All values below are estimates from a machine-learned model of what the named method would give, not calculations or measurements. Some random noise has been added.

Checked the ML-HSE06 association energy (energy released on pairing, with all species neutral) for β-Si3N4 with the Sr_Si substitutional defect sitting right next to O at a site normally held by N and got about 5.97 eV.
ML-r2SCAN | the Al(001)/rhenium diboride-type ReB2(10-10) interface after the addition of 0.38 ML of Mg (remark: not checked against measurements) | relaxed work of adhesion | 1.89 J/m2
With exchange and correlation described by ML-r2SCAN, the relaxed work of separation for Sn(100)/Al-ended 211 MAX-type V2AlC(0001) with 1/4 ML of N between film and substrate (remark: not checked against measurements) is 0.9 J/m2.
Density functional theory with ML-HSE06 puts the pairwise binding energy for a vacancy on the Hf sublattice paired with Pd at a site normally held by Hf at nearest-neighbour distance in monoclinic HfO2 (remark: all defects neutral) at 0.62 eV.
For the pairwise binding energy for Co at a site normally held by Si immediately neighbouring Zn substituting for Si in Si2N2O (remark: all defects neutral), the ML-HSE06 value is 1.75 eV.
Question: For diamond with As on a host lattice site sitting right next to Sc on a host lattice site (remark: all defects neutral), what is the pair binding energy in ML-HSE06? Answer: about 3.62 eV.
Estimated stepwise interstitial binding energy for germanium containing one Pt atom in an interstitial position attached to a complex of one vacancy and one S on adjoining lattice sites (remark: all defects neutral) (ML-HSE06): 3.4 eV.
Modelling an extra B atom between lattice sites located at the Si(111)/Pb (fcc) boundary (remark: an idealized interface) with ML-r2SCAN, one finds that the segregation energy (best interface site versus semiconductor bulk, negative values favour pile-up) is -1.5 eV.
Result for the NMg2V complex in silicon, ML-HSE06 level, cluster binding energy (isolated neutral vacancy and dopants minus the neutral cluster): about 5.9 eV.
Next is a single Cr interstitial at the CaBi2/Si(001) interface (remark: an idealized interface), where ML-r2SCAN puts the segregation energy per atom (most stable interface position minus a position inside the semiconductor) at -1.1 eV.
Method: ML-HSE06; property: neutral complex binding energy; structure: Bi occupying one O site adjacent to Cr at an interstitial site in fluorite CeO2; value: 2.53 eV.
The value we adopt for the ML-r2SCAN interfacial dopant segregation energy of a single Te atom replacing Si at an interface site in the ScRh3/Si(001) stack (remark: an idealized interface) is -1.82 eV.
In the case of the 1NN complex of W on the Zn sublattice with the As_Zn substitutional defect in ZnS (F-43m), the binding energy (drop in energy from two distant neutral defects to one neutral pair) from ML-HSE06 is 2.13 eV.
Next is the Ta interstitial with the Sn-on-Mo substitution as its nearest neighbour in MoS2 (P63/mmc), where ML-HSE06 puts the neutral-state binding energy at 1.68 eV.
Modelling the nearest-neighbour configuration of the Pt adatom and an adsorbed Mn atom in monolayer MoSe2 with ML-HSE06, one finds that the binding energy (separated minus paired, all defects neutral) is 1.0 eV.
Within the ML-HSE06 approximation, the neutral-state binding energy for the first-neighbour pair formed by one Ca atom in place of a host Ge atom and Cu on the Ge sublattice in Ge (Fd-3m) takes the value about 1.7 eV.
